Predictions of a model fitted to DFT for known or invented materials (not first-principles results):

Crystal & Symmetry & Functional & Daylight through a 10 nm film [%] \\
\hline
Sr$_{3}$LaZn$_{12}$Ga$_{15}$Cu$_{2}$ & P4/mmm, #123 & ML-r2SCAN & 15 \\
Ba$_{2}$Pt$_{6}$ZnMn intermetallic & C2/m, #12 & ML-r2SCAN & 22 \\
LaRuAl$_{4}$ intermetallic & Cmcm, #63 & ML-r2SCAN & 24 \\
lanthanum rhodium gallium phosphide La$_{2}$Rh$_{4}$GaP$_{3}$ & Pmmn, #59 & ML-r2SCAN & 32 \\
Mn$_{4}$InMo$_{8}$Pd$_{4}$ intermetallic & Cmmm, #65 & ML-r2SCAN & 15 \\
SmPdCu$_{4}$ intermetallic & Pmma, #51 & ML-r2SCAN & 30 \\
Cr$_{12}$Ni$_{5}$P$_{2}$Rh$_{5}$ & Fmmm, #69 & ML-r2SCAN & 16 \\
NdPdTl & P-62m & ML-r2SCAN & 24 \\
SrPaAlAu$_{2}$ intermetallic & C2/c, #15 & ML-r2SCAN & 27 \\
Mg$_{5}$Pt$_{4}$In intermetallic & P4/mmm, #123 & ML-r2SCAN & 26 \\
Sc$_{3}$RhAg$_{2}$ intermetallic & P$\bar{3}$m1, #164 & ML-r2SCAN & 50 \\
strontium nickel tantalum silicide Sr$_{2}$Ni$_{4}$TaSi$_{3}$ & P$\bar{4}$m2, #115 & ML-r2SCAN & 30 \\